Values estimated by a neural network (not first-principles results)

ML-r2SCAN+rVV10 with HSE06 band edges run on hexagonal BeO (10-10)/corundum-type In₂S₃ (0001) junction finished: valence band offset of the film with respect to the substrate = -1.50 eV